Surrogate-model predictions

We ran ML-estimated r2SCAN+rVV10 on the NiAl (110) [Pm-3m]/LaAsTe (101) [Pnma] interface (remark: this method failed a lab check: work of separation) and found that its work of separation is 0.87 J/m².